ML-r²SCAN gives NbSn in contact with a-Al2O3, with 4.5 O/nm² at the interface (remark: a learned potential made the glass) a work of adhesion Wad for rigid separation of 1.74 J/m². ML-r²SCAN gives a neutral cobalt monovacancy in tetragonal Si2CoRu3B4 [P-4m2, #115] (Co-rich) a formation energy of 1.66 eV. ML-r²SCAN predicts that the cotunnite-type MgH2(001) surface has a surface formation energy of 0.49 J/m². ML-HSE predicts that orthorhombic MnPd3O6 [Cmmm, #65] has an estimated energy band gap of 0.98 eV. ML-HSE gives the orthorhombic CuThSe2(101) surface [Pnma, #62] (from the bulk band edges) an E_vac − E_VBM of 4.98 eV. ML-r2SCAN+rVV10 predicts that orthorhombic KInSb4 [Pnma, #62] has a bulk modulus B0 of 25.2 GPa. ML-r2SCAN+rVV10 with HSE06 band edges predicts that the IrSi (010)/KI (100) interface (remark: this method failed a lab check) has a barrier height ΦBn of 2.31 eV. ML-HSE gives trigonal Tb2O2S [P-3m1, #164] an ion-clamped dielectric constant of 4.56. ML-r2SCAN+rVV10 gives P4H16Cl2CuN4O8 [P-1] an electron effective mass m* of 31 m₀. ML-DD-r2SCANH with spin-orbit coupling gives monoclinic CoOsSiP7 [Pc, #7] an estimated energy band gap of 1.00 eV. an ML model of the study of a defect (r2SCAN, against HSE06's band edges) gives sulfur-site phosphorus in orthorhombic ordered Mg0.75Zn0.25S [Pmn21, #31] (remark: further charges may be stable) an E_f(defect) at EF = (EV + EC)/2 for the most favorable chemical potentials of 1.55 eV. ML-r²SCAN gives hexagonal Ta4SnC2As [P-6m2, #187] a bulk modulus B0 of 206 GPa. ML-HSE predicts that thulium-site vanadium in orthorhombic Tm3Ga5S12 [Pmna, #53] (remark: further charges may be stable; 4f levels left out) has an E(+/0) - E_VBM of 0.17 eV. ML-r2SCAN+U predicts that orthorhombic TiMoF8 [Cmmm, #65] has an effective mass of holes of 10.7 m₀. ML-r²SCAN gives the orthorhombic NbFeRhPt(110) surface [Pmmm, #47] a surface formation energy of 2.58 J/m². ML-r²SCAN gives Zr and N on each other's sites in Na4U3ZrN8 [R-3m] (charge: 0) a close anti-site pair energy of 8.02 eV. ML-r2SCAN+rVV10 predicts that an isolated Ga impurity in rhombohedral Sb [R-3m, #166] has an enthalpy of solution from the pure element of 0.24 eV. ML-r²SCAN gives rhombohedral Nb5Al2C3 [R-3m, #166] a direction-averaged coefficient of linear thermal expansion (CLTE) at 300 K of 6.2 ×10⁻⁶ K⁻¹. ML-r²SCAN gives the (010) surface of NbPtAl [Cmcm] a surface formation energy of 2.19 J/m². ML-r2SCAN+rVV10 predicts that Bi2O3-PbO glass (molar ratio 56.2:43.8) (remark: a learned potential made the glass) has a tensile modulus of 32.1 GPa. ML-r2SCAN+rVV10 with HSE06 band edges gives a cubic CdSe (110)/cubic C (111) heterostructure a band offset VBM(CdSe) − VBM(C) of 0.07 eV. ML-r2SCAN+rVV10 gives WO3-HfO2 glass (molar ratio 76:24) (remark: a learned potential made the glass) a ρ of 5.91 g/cc. ML-r2SCAN+rVV10 gives GaAsS4 [P2/m] (remark: without LO-TO splitting) a maximum zone-center phonon frequency (no LO-TO splitting) of 385 cm-1. ML-r2SCAN with HSE06 band edges predicts that antimony-site tungsten in rhombohedral BaSb2B2O7 [R32, #155] (remark: further charges may be stable) has an E(+/0) - E_VBM of 2.62 eV.